Surrogate-model predictions

Crystal; Theory; Remark; Work of separation W_sep [J/m^2]
hexagonal titanium monoselenide (10-10)/wurtzite copper(I) iodide (10-10) junction; surrogate r2SCAN+rVV10; this method failed a lab check: work of separation; 0.51